## Bi(0001) on V-ended VB2(0001) (aluminium diboride structure)
ML-r2SCAN+rVV10 results
remark: this method failed a lab check
work of interfacial separation per unit area: 1.91 J/m^2

## Pt(111) on Sr2TiO4(001) (K2NiF4 structure)
ML-r2SCAN+rVV10 results
remark: this method failed a lab check
work of interfacial separation per unit area: 1.18 J/m^2

## AlK3As2 in P-1, #2, Si(Al)
ML-r2SCAN+rVV10 with HSE06 band edges results
remark: further charges may be stable
E(+/0) - E_VBM: 1.03 eV

## NaBi15O8F32 in P1, (001) surface
ML-r2SCAN+rVV10 results
surface energy per unit area: 0.45 J/m^2